Rough figures, taken from calculations and perturbed at random.

The approximate r²SCAN functional places the segregation energy from bulk InP for Zn in place of Ga or In at the interface of In0.5Ga0.5As on InP(001) (0.72×10¹⁴ per cm²) at about -0.17 eV.
Approximate HSE puts the pair binding energy for neutral defects (energy cost of separating the pair) for the carbon–hydrogen complex (C(N)–H(i)) in beta-Si3N4 at 4.2 eV.
Method: approximate r²SCAN+rVV10 with HSE06 band edges; property: conduction band offset of MgSe with respect to CsAu; structure: cubic MgSe (100) on cubic CsAu (100); value: 0.98 eV.
[approximate HSE] The pair binding energy for neutral defects (energy cost of separating the pair) for the arsenic–gallium complex (AsSi–GaSi) in diamond cubic Si is about 1.78 eV.
Note that the approximate r²SCAN (Ansatz, on a learned potential's structure, grain ang: 15, mesh ang: 32, relaxed ang: 10) mean segregation energy ΔE_seg per point defect for a Σ19(116) grain boundary in W with substitutional Cl at the loose site is -3.21 eV.
For the interface of In0.5Ga0.5As on InP(001), approximate r²SCAN gives the valence band offset of In0.5Ga0.5As with respect to InP as about 0.27 eV.
The approximate r²SCAN dopant segregation energy (interface minus Si bulk) for B replacing Ge or Si at the interface between Si0.5Ge0.5 and the Si(110) substrate (1.19×10¹⁴/cm²) (remark: the alloy is an ordered stand-in) is about -0.19 eV.
System: Mg on Cu's site next to N on O's site in Cu2O (Pn-3m) (remark: Mg_Cu–N_O(+1) has rearranged away from the named sites; Mg_Cu–N_O(0) has rearranged away from the named sites); functional: approximate HSE; (+/0) charge transition level above the VBM: 0.40 eV.
System: C migration by the vacancy mechanism in LiTaO3 (R3c, rhombohedral, on O's site, paired with a vacancy of O, charge 0) (remark: The lowest form's or the saddle's largest moves, in the smaller cell and then in HSE06, add up to over 0.8 Å, so HSE06's value is less sure); functional: approximate r²SCAN; maximum saddle-point energy of jumps in which the solute moves: about 2.26 eV.
